Within ML-r2SCAN meta-GGA, C$_{17}$H$_{16}$N$_2$O$_3$ (P-1) is found to have a Fröhlich coupling constant α for electrons of 4.
Within ML-r2SCAN meta-GGA, Ba$_2$TmSbO$_6$ (P2$_1$/c) is found to have a Fröhlich coupling constant α for electrons of 2.1.
CsMgF$_3$ (P6$_3$/mmc) was studied in ML-r²SCAN+rVV10 and r²SCAN, where its Fröhlich coupling constant α for electrons equals 4.
Within ML-r2SCAN meta-GGA, RaSn4(PO4)6 (R-3) is found to have a Fröhlich coupling constant α for electrons of 2.7.
Within ML-r²SCAN+rVV10 and r²SCAN, AgInTeS (Cc) is found to have a Fröhlich coupling constant α for electrons of 0.22.
La$_2$TeSF$_2$ (P4mm) was studied in ML-r2SCAN meta-GGA, where its Fröhlich coupling constant α for electrons equals 1.6.
Zn$_3$Au$_4$SO$_{12}$ (Cmc2$_1$) was studied in ML-r2SCAN meta-GGA, where its Fröhlich coupling constant α for electrons equals 1.7.
W$_4$SeS$_7$ (P6$_3$mc) was studied in ML-r2SCAN meta-GGA, where its Fröhlich coupling constant α for electrons equals 0.014.
BaAg$_2$GeS$_4$ (I222) was studied in ML-r²SCAN+rVV10 and r²SCAN, where its Fröhlich coupling constant α for electrons equals 1.1.
Within ML-r2SCAN meta-GGA, CuZnP$_2$O$_7$ (P-6c2) is found to have a Fröhlich coupling constant α for electrons of 9.
BaNiMoO$_6$ (P312) was studied in ML-r²SCAN+U, where its Fröhlich coupling constant α for electrons equals 4.
BaMg$_2$V$_2$Se$_8$ (I4$_1$/acd) was studied in ML-r2SCAN meta-GGA, where its Fröhlich coupling constant α for electrons equals 3.1.
Within ML-r2SCAN meta-GGA, SrLiScS3 (P21/m) is found to have a Fröhlich coupling constant α for electrons of 1.9.
Within ML-r2SCAN meta-GGA, iron microcline (KFeSi$_3$O$_8$) is found to have a Fröhlich coupling constant α for electrons of 17.
NbO(AsO$_4$) (Cc) was studied in ML-r2SCAN meta-GGA, where its Fröhlich coupling constant α for electrons equals 3.1.
Within ML-r2SCAN meta-GGA, RbTcO4 (I41/a) is found to have a Fröhlich coupling constant α for electrons of 8.